ML-r2SCAN+U predicts that orthorhombic RaCo(SO3)2 (space group Pnma, no. 62) has a formation energy of -1.90 eV per atom.
ML-r²SCAN predicts that Si and Al on each other's sites in tetragonal KAlSi (space group P4/nmm, no. 129) (charge: 0) has an energy to exchange two nearby atoms of 1.56 eV.
ML-HSE06 gives a C vacancy defect (Vac_{C}) in tetragonal BaCu2C4 (space group I41/a, no. 88) (remark: further charges may be stable) a transition level above valence band (+1/0) of 0.70 eV.
ML-r2SCAN+rVV10 gives the (115) surface of Sr3Bi2Te6 (space group Fddd) a surface energy of 0.41 J/m².